Estimated by a model fitted to DFT

Formula, Functional, Remark, Work of separation [J/m²]
Cu3Al(100) [Pmmn] deposited on GeO2(100) [P42/mnm], ML-r2SCAN+rVV10, this method failed a lab check: work of separation, 1.25